# ML estimates for known or invented materials (not simulated directly)

## interface between Zr(0001) and LiYF4(101) (scheelite structure)
ML-r²SCAN+rVV10 results
remark: this method failed a lab check
work of separation: 0.9 J/m²

## interface between CuPd(110) and Al2O3(11−20) (corundum structure)
ML-r²SCAN+rVV10 results
remark: this method failed a lab check
work of separation: 1.3 J/m²

## interface between CoAl(110) and Sr-terminated SrVO3(001) (cubic perovskite structure)
ML-r²SCAN+rVV10 results
remark: this method failed a lab check
work of separation: 1.1 J/m²

## Co(0001) on Ti-ended Ti2SnC(0001) (211 MAX structure)
ML-r²SCAN+rVV10 results
remark: this method failed a lab check
work of separation: 4.9 J/m²